These calculated values have been blurred a little, so none is exact

monoclinic HfO2, Ti_Hf-O_i pair / approximate HSE06 / +1/0 level, VBM-referenced 1.05 eV